Surrogate-model predictions

With estimated HSE06, we obtain for the F_As-Ge_Ga pair in zinc-blende GaAs (remark: shallow levels aren't counted) a transition level below conduction band (+3/+1) of 1.22 eV.

Calculations on a complex of a single W atom replacing Hf and an extra Fe atom between lattice sites at nearest-neighbour separation in m-HfO2 with ML-HSE06 yield a complex binding energy with E_F at the conduction band's bottom of 0.75 eV.

With ML-estimated r2SCAN, we obtain for the 0 state of Si on Se moving with a neighbouring V_Se in ZnSe (F-43m) (zinc-blende) a long-range migration barrier of 1.81 eV.

With ML-estimated r2SCAN, we obtain for the interstitial Ta atom in charge state +5 in YF3 (orthorhombic) a migration barrier of 2.6 eV.

With ML-HSE06, we obtain for substitutional Mn on the C site with one F atom in an interstitial position as its nearest neighbour in C (Fd-3m) a binding energy (positive if they attract) (Mn_C(0) + F_i(-1) → Mn_C–F_i(-1)) of 1.17 eV.

With ML-HSE06, we obtain for O on N's site next to interstitial Co in wurtzite GaN an energy released by the reaction O_N(+1) + Co_i(+1) → O_N–Co_i(+2) of -0.56 eV.

Calculations on the C_O-K_i complex in bixbyite In2O3 with ML-predicted HSE06 yield a pair binding energy for a Fermi level at the conduction band's bottom of 0.07 eV.

Calculations on a single Sn atom replacing B immediately neighbouring the Mg_B substitutional defect in c-BN with estimated HSE06 yield an energy lowering upon pairing, Mg_B(0) + Sn_B(+1) → Mg_B–Sn_B(+1) of 0.49 eV.

Calculations on vacancy-assisted F on Te sites (with V_Te) in the +1 charge state in zinc-blende ZnTe with estimated HSE06 yield an energy barrier for diffusion (excluding formation) of 1.98 eV.

Calculations on the Fe_Zr-Sr_Zr complex in m-ZrO2 with ML-estimated HSE06 yield a pair binding energy for a Fermi level at the host's own trapped hole's level of 0.3 eV.

With estimated HSE06, we obtain for interstitial Br with charge +3 in rutile SnO2 an energy barrier for diffusion (excluding formation) of 1.16 eV.

With surrogate HSE06, we obtain for S in place of one Si atom paired with a Sc_Si substitution in 4H-SiC a fixed-charge binding energy (q = +1) of 1.17 eV.

With ML-estimated HSE06, we obtain for fluorine replacing an oxygen atom paired with selenium substituting for oxygen in crystalline InGaZnO4, with Ga and Zn ordered in rows an association energy for F_O(+1) + Se_O(+2) → F_O–Se_O(+3) of -0.44 eV.

With ML-DFT-r2SCAN, we obtain for vanadium interstitial migration in diamond-cubic elemental silicon (Fd-3m, No. 227) (q = +1) a migration barrier of 1.18 eV.

With estimated HSE06, we obtain for Nb on Ti's site next to Si on O's site in rutile TiO2 (P42/mnm) a complex binding energy for total charge +7 of -0.02 eV.

Calculations on diffusing As interstitials with charge +1 in zinc-blende ZnS with ML-r2SCAN yield an energy barrier for diffusion (excluding formation) of 0.72 eV.

Calculations on Ge interstitial in the +2 charge state in rhombohedral LaAlO3 with ML-estimated r2SCAN yield an activation energy for migration of 1.42 eV.

With ML-predicted HSE06, we obtain for the Mg_Ga-Mg_Ga complex in zinc-blende GaSb (F-43m) a binding energy, neutral complex from neutral partners of -0.24 eV.

With ML-predicted HSE06, we obtain for a complex of substitutional Ge on the W sublattice and the W vacancy in bulk 2H-WSe2 a stabilization energy of the pair in Ge_W(-2) + v_W(-1) → Ge_W–v_W(-3) of -0.12 eV.

Calculations on substitutional Ti on the Ge site and Si on the Ge sublattice side by side in quartz-type GeO2 with ML-HSE06 yield a neutral complex dissociation energy of 0.01 eV.

With ML-estimated HSE06, we obtain for the Li_i defect paired with the Co_i defect at nearest-neighbour distance in 2H-MoS2 (remark: shallow levels aren't counted) a ε(+1/0) above the valence band maximum of 1.37 eV.

Calculations on Mg on the Si site next to substitutional Sc on the Si sublattice in α-quartz SiO2 with ML-estimated HSE06 yield a complex binding energy for total charge -2 of -0.18 eV.

With surrogate r2SCAN, we obtain for Mo atom at an interstitial site in the 0 charge state in WS2 (bulk 2H) a migration barrier of 1.2 eV.

Calculations on a single Ga atom replacing Al with one Mn atom in an interstitial position as its nearest neighbour in α-Al2O3 (R-3c) with ML-predicted HSE06 yield an association energy for Ga_Al(0) + Mn_i(0) → Ga_Al–Mn_i(0) of 0.31 eV.

With ML-HSE06, we obtain for Cd on Ga's site next to a vacancy of As in In0.5Ga0.5As, with In and Ga in alternate (001) planes (the real alloy is mostly random) a binding energy (positive if they attract) (Cd_Ga(-1) + v_As(+1) → Cd_Ga–v_As(0)) of 0.88 eV.

With ML-HSE06, we obtain for Sn on Ga's site next to interstitial F in β-Ga2O3 an equilibrium binding energy at mid-gap of 0.63 eV.

Calculations on La_int^+3 in ZrSiO4 (zircon-type) with ML-predicted r2SCAN yield a migration barrier of 1.34 eV.

With ML-HSE06, we obtain for the Ag_Al-Fe_i complex in wurtzite AlN (P63mc) a pair binding energy (Ag_Al(-2) + Fe_i(+1) → Ag_Al–Fe_i(-1)) of 1.7 eV.

With ML-HSE06, we obtain for a nearest-neighbor pair of Mg in place of one Ge atom and Al at a Ge site in Ge-I (remark: shallow levels aren't counted) a location of ε(0/-1) above the valence band edge of 0 eV.

Calculations on the interstitial O atom in the -2 charge state in zinc-blende GaP with ML-estimated r2SCAN yield a kinetic barrier to long-range diffusion of 1.78 eV.

Calculations on the nearest-neighbour configuration of substitutional Na on the Sr site and the Se-on-O substitution in tetragonal SrTiO3 (I4/mcm) with estimated HSE06 yield a charge-neutral pair binding energy of 0.85 eV.

Calculations on a nearest-neighbor pair of niobium on the silicon site and a Ga_N substitution in β-Si3N4 with ML-estimated HSE06 (remark: shallow levels aren't counted) yield a CBM-referenced depth of ε(-1/-2) of 0.88 eV.